At the ML-r2SCAN+rVV10 with HSE06 band edges level, the cubic CaSe(100)/orthorhombic YFeO3(001) interface, fit 2 shows an Ec(CaSe) - Ec(YFeO3) of 0.5 eV. At the ML-r2SCAN+rVV10 with HSE06 band edges level, the cubic KCl(100)/rhombohedral Sr2NBr(10-14) interface shows an Ec(KCl) - Ec(Sr2NBr) of -0.2 eV. At the ML-r2SCAN+rVV10 with HSE06 band edges level, the cubic BaF2(110)/orthorhombic Au2O3(110) interface, fit 2 shows an Ec(BaF2) - Ec(Au2O3) of 4.0 eV. According to ML-r2SCAN+rVV10 with HSE06 band edges, the rhombohedral RbDyS2(11-20)/cubic SrF2(110) interface (remark: 4f levels left out) has an Ec(RbDyS2) - Ec(SrF2) of -1.2 eV. At the ML-r2SCAN+rVV10 with HSE06 band edges level, the cubic SrTe(100)/rhombohedral RbErS2(0001) interface (remark: 4f levels left out) shows an Ec(SrTe) - Ec(RbErS2) of -2.9 eV. At the ML-r2SCAN+rVV10 with HSE06 band edges level, the orthorhombic LaYO3(110)/tetragonal CdGeAs2(110) interface shows an Ec(LaYO3) - Ec(CdGeAs2) of 3.3 eV. According to ML-r2SCAN+rVV10 with HSE06 band edges, the rhombohedral Bi2Te3(0001)/rhombohedral RbDyO2(10-14) interface (remark: 4f levels left out) has an Ec(Bi2Te3) - Ec(RbDyO2) of -4.6 eV. According to ML-r2SCAN+rVV10 with HSE06 band edges, the cubic PbSe(100)/hexagonal MoSe2(0001) interface has an Ec(PbSe) - Ec(MoSe2) of -0.3 eV. At the ML-r2SCAN+rVV10 with HSE06 band edges level, F-43m ScNiSb(100) on Pm-3m BaSnO3(100) shows an Ec(ScNiSb) - Ec(BaSnO3) of 1.0 eV. According to ML-r2SCAN+rVV10 with HSE06 band edges, the cubic NaBr(100)/tetragonal AlGaAs2(100) [zincblende (110)] interface has an Ec(NaBr) - Ec(AlGaAs2) of 0.9 eV. According to ML-r2SCAN+rVV10 with HSE06 band edges, P4/nmm ThOTe(001) on C2/c Ta2O5(110) has an Ec(ThOTe) - Ec(Ta2O5) of -2.7 eV. According to ML-r2SCAN+rVV10 with HSE06 band edges, the trigonal La2O3(0001)/tetragonal BaSrTi2O6(100) [perovskite (110)] interface has an Ec(La2O3) - Ec(BaSrTi2O6) of 2.2 eV. According to ML-r2SCAN+rVV10 with HSE06 band edges, the tetragonal ZnSnP2(110)/cubic GaP(100) interface has an Ec(ZnSnP2) - Ec(GaP) of -0.4 eV. According to ML-r2SCAN+rVV10 with HSE06 band edges, the hexagonal WSe2(0001)/monoclinic La2Si2O7(011) interface has an Ec(WSe2) - Ec(La2Si2O7) of -4.8 eV. At the ML-r2SCAN+rVV10 with HSE06 band edges level, the tetragonal Sr4As2O(001)/SnSe(100) (Pnma) interface shows an Ec(Sr4As2O) - Ec(SnSe) of 0.8 eV. According to ML-r2SCAN+rVV10 with HSE06 band edges, P4/nmm ThOS(001) on R-3c GaF3(10-14) has an Ec(ThOS) - Ec(GaF3) of -1.2 eV. According to ML-r2SCAN+rVV10 with HSE06 band edges, Pbcn CaB2O4(101) on P3221 CaIr2P2(0001) has an Ec(CaB2O4) - Ec(CaIr2P2) of 2.4 eV. According to ML-r2SCAN+rVV10 with HSE06 band edges, Cmce BaSiN2(010) on I41/amd TaBO4(110) has an Ec(BaSiN2) - Ec(TaBO4) of 3.2 eV. At the ML-r2SCAN+rVV10 with HSE06 band edges level, the cubic GaP(110)/tetragonal InGaP2(100) [zincblende (110)] interface shows an Ec(GaP) - Ec(InGaP2) of 0.3 eV. At the ML-r2SCAN+rVV10 with HSE06 band edges level, the cubic Si(110)/orthorhombic SiSe2(010) interface shows an Ec(Si) - Ec(SiSe2) of -0.3 eV. At the ML-r2SCAN+rVV10 with HSE06 band edges level, Pnma YCrO3(110) on P63/mmc BaNiO3(10-10) shows an Ec(YCrO3) - Ec(BaNiO3) of 2.4 eV. According to ML-r2SCAN+rVV10 with HSE06 band edges, F-43m ZnS(110) on Fm-3m BaF2(111), fit 2 has an Ec(ZnS) - Ec(BaF2) of -1.6 eV. At the ML-r2SCAN+rVV10 with HSE06 band edges level, the triclinic HfZrO4(001) [baddeleyite (001)]/perovskite GdGaO3(100) interface (remark: 4f levels left out) shows an Ec(HfZrO4) - Ec(GdGaO3) of -0.1 eV. According to ML-r2SCAN+rVV10 with HSE06 band edges, the cubic NaCl(100)/orthorhombic TlI(010) interface has an Ec(NaCl) - Ec(TlI) of 2.1 eV.